Surrogate-model predictions

* tetragonal Cr5B3(001)/tetragonal TaAs(001): ML-predicted r2SCAN+rVV10 work of separation W_sep 5.65 J m-2
* CrB-type TaB(111)/half-Heusler NbFeSb(110): ML-predicted r2SCAN+rVV10 (remark: this method failed a lab check: work of separation) work of separation W_sep 3.49 J m-2
* rock-salt NdTe(100)/cubic ZrO2(111): ML-predicted r2SCAN+rVV10 (remark: this method failed a lab check: work of separation) work of separation W_sep 0.76 J m-2
* Fm-3m LaSb(100) on Fd-3m Bi2Ru2O7(100): ML-predicted r2SCAN+rVV10 work of separation W_sep 1.71 J m-2
* 1T-PdTe2(0001)/hexagonal Ti3Se4(10-10): ML-predicted r2SCAN+rVV10 work of separation W_sep 1.17 J m-2
* R-3m Bi4Se3(0001) on Fm-3m Pt(111): ML-predicted r2SCAN+rVV10 work of separation W_sep 1.67 J m-2
* hexagonal Mo2GaC(10-12)/orthorhombic YSi(010): ML-predicted r2SCAN+rVV10 work of separation W_sep 2.28 J m-2
* cubic BP(110)/tetragonal PdS(101): ML-predicted r2SCAN+rVV10 work of separation W_sep 1.5 J m-2